Formula, Symmetry, Case, Method, Work function Φ [eV]
LaBaMg2, Cmcm, (1 7 0) surface, ML-r2SCAN, 2.6
LaV2Ge2, I4/mmm, (1 0 3) surface, ML-r2SCAN, 3.7